Compound; Space group; Case; Theory; Remark; Result
Al; Fm3̄m; dilute W impurity; ML-r²SCAN; -; ΔH_sol (elemental solute reference) -0.1 eV
Fd3̄m lutetium titanate (100) grown on P4/nmm lanthanum fluorosulfide (001); -; -; ML-r²SCAN+rVV10; this method failed a lab check; work of separation per unit area 1.0 J/m2
CoGe₄Ni(110) surface; P4/mmm; -; ML-r²SCAN; -; adsorption energy E_ads of O at the r2SCAN level 0.4 eV
BaIInO₆(0001) surface; P312; from the bulk band edges; ML-HSE06; -; ionization energy 5.5 eV
Cu₂Si; Pnma; -; ML-r²SCAN; -; room-temperature resistivity 12 μΩ cm
BaSe₄SnZn; Pnnm; at 300 kelvin; ML-r²SCAN+rVV10; -; lattice contribution to thermal conductivity in the isotopically pure limit 1.4 W/(m K)
AgIrS₂; P2₁/m; -; ML-r²SCAN; -; average electron effective mass 0.4 mₑ
Li₂O₇Y₂; C2/c; -; ML-r²SCAN+U; -; compression modulus 101 GPa
BaGa2Ge2O8; C2/c; Ga on Ge's site, in the growth that favours it most; ML-r²SCAN with HSE06 band edges; further charges may be stable; midgap formation energy 1.2 eV
B₄Nb₈Ru₂Sn₉Zn₉; Pmmm; -; ML-r²SCAN; -; plasma energy ħω_p 2.5 eV
Co₂P₁₂Se(101̄) surface; C2/c; from the bulk band edges; ML-r²SCAN; -; ionization energy 5.4 eV
HfZrBi2Se2; R3; -; ML-r²SCAN; -; room-temperature resistivity 58 μΩ cm
Hf₂Pd₄Sc₃(0001) surface; P6₃/mmc; -; an ML model of the study of adsorption in HSE06 (starting from r²SCAN's structures); -; HSE06 adsorption energy of NH₃ -1.2 eV
Pd₄PtSc; P6/mmm; -; ML-r²SCAN; -; compression modulus 174 GPa
NbNi₂W; Cmmm; -; ML-r²SCAN; -; estimated band gap E_g 0.0 eV
CoO₃Sc₂; P3̄m1; -; ML-r²SCAN; -; compression modulus 173 GPa
CGaSc₂; C2/c; -; ML-r²SCAN; -; estimated band gap E_g 0.0 eV
CuS (2L); -; -; ML-r²SCAN+rVV10; this method failed a lab check; separation energy per unit area 0.38 J/m2
F₇In₂Tl; Cmmm; -; ML-r²SCAN; -; low-frequency dielectric constant 13
NiPt₄Sc₅; Aem2; -; ML-GGA-PBEsol; -; room-temperature resistivity 17 μΩ cm
O₄RuSr; I4₁md; neutral vacancy on the O sublattice (V_O), O-rich limit; ML-r²SCAN; -; defect formation energy 1.1 eV
Cu₃MgSc₂; P4/mmm; -; ML-r²SCAN; -; estimated band gap E_g 0.0 eV
CaNi₃RhZn; P6₃/mmc; -; ML-r²SCAN; -; plasma energy ħω_p 3.6 eV
niobium monoboride on InGaAs₂ (110); -; -; ML-r²SCAN with HSE06 band edges; this method failed a lab check; Schottky barrier Φ_n -0.1 eV